Rough figures, taken from calculations and perturbed at random

Formula, Symmetry, Case, Theory, Result
monoclinic ZrO2, -, one Ge atom in place of a host Zr atom directly beside the Sc_Zr substitutional defect, approximate HSE06, thermodynamic -1/-3 level above the valence band 3.67 eV
monoclinic HfO2, P21/c, "nearest-neighbor pair of an extra, interstitial H atom and substitutional Sn on the Hf sublattice", approximate HSE06, ε(-1/-3) − E_V 4.09 eV